These calculated values have been blurred a little, so none is exact

Task: estimate the approximate HSE06 result for a H_i interstitial beside Sn on the Zn site in wurtzite ZnO (remark: Sn_Zn–H_i(+3) is lower with its parts further apart).
Answer: binding energy of the complex formed via Sn_Zn(+2) + H_i(+1) → Sn_Zn–H_i(+3) -1.22 eV